{"compound": "NaAl₅Ti₂O₁₂(111)", "space_group": "P4₂/mcm, #132", "system": "from the bulk band edges", "method": "ML-HSE06", "IP [eV]": 7.56}
{"compound": "Dy₃LuSeS₃O₂", "space_group": "P2₁, #4", "system": "O vacancy diffusion, ion charge: -2, path: the easiest", "method": "ML-HSE06 on a learned potential's paths", "barrier height for migration [eV]": 1.30}
{"compound": "Mg₂Ti₃Se₈", "space_group": "P2₁3, #198", "system": "one magnesium and one selenium atom with their lattice sites swapped, charge: 0", "method": "ML-r²SCAN+rVV10", "total energy change on exchanging the positions of two nearby atoms [eV]": 3.64}
{"compound": "tungsten ditelluride (001)/copper gallium oxide (011̄2) Schottky contact", "method": "ML-r²SCAN+rVV10 with HSE06 band edges", "remark": "this method failed a lab check", "barrier height ΦBn [eV]": 1.27}